{"formula": "amorphous germanium strontium oxynitride (Sr/(Ge+Sr) = 0.27, N/(N+O) = 0.35)", "xc": "ML-r2SCAN", "remark": "a learned potential made the glass", "energy of formation (E_form) [eV atom⁻¹]": -1.8}
{"formula": "amorphous Si0.56Al0.24Y0.2O1.78", "xc": "ML-r2SCAN", "remark": "a learned potential made the glass", "energy of formation (E_form) [eV atom⁻¹]": -3.1}